Compound	Space group	Functional	Absorption cross section per particle volume (C_abs/V) for a small sphere immersed in water, 700 to 1350 nm [μm²/μm³]
ordered Ta2.5Nb0.5Ti2	P4/mmm	ML-r²SCAN	4.20
Mo3Ni3N	Fd-3m	ML-r²SCAN	3.19
Hf21Nb22As15	Pm-3m	ML-r²SCAN	4.45
Sc3ZnIn3Ge2	P-62m	ML-r²SCAN	4.20
Pd5Ni4Ga4	I4/m	ML-r²SCAN	4.89
Li3ZrMn5Sn2Pd7	C2	ML-r²SCAN	5.86
CoNiP2	Pmc21	ML-r²SCAN	5.56
MnCoPd6	Fm-3m	ML-r²SCAN	4.17
Y2Pt6B	Fm-3m	ML-r²SCAN	3.97
WMo14	I4/m	ML-r²SCAN	4.57
Mg3VZn4P4Au2	P-3m1	ML-r²SCAN	4.58
Mn2RuRh	P4/mmm	ML-r²SCAN	3.88
ScAgZn2	Fm-3m	ML-r²SCAN	5.77
Y2TaIr4Ga3	P-4m2	ML-r²SCAN	5.72
Ba3SrCu3Ag	Imm2	ML-r²SCAN	7.04
ordered Zr0.5Ti1.5Sb	I4mm	ML-r²SCAN	5.60
YbPdGa2	Pnma	ML-r²SCAN	5.70
CeNi2Cu3	I-4	ML-r²SCAN	3.72
Sr5Mg4Al	P1	ML-r²SCAN	7.29
Pt2IrAl8	P4/mmm	ML-r²SCAN	4.96
ZrGa2Y	P4mm	ML-r²SCAN	6.13
LaRh9Ga3	C2/m	ML-r²SCAN	3.23
MgIn6Pd3Rh4	C2/m	ML-r²SCAN	6.68
La2PdAu3Ge4	P-4m2	ML-r²SCAN	6.81
SrCaGe2	Amm2	ML-r²SCAN	5.56
ScIrAl4	Cmcm	ML-r²SCAN	4.47
ScSiNi2SnAs	R3m	ML-r²SCAN	6.30
Sr4Pd12Si	Im-3m	ML-r²SCAN	6.79
Ag5Ti4Al	P4/mmm	ML-r²SCAN	5.43
LaRu4P12	Im-3	ML-r²SCAN	1.95
CuAu5Ga4	C2/m	ML-r²SCAN	2.67
Sr2Rh3CuSb4	P-4m2	ML-r²SCAN	7.70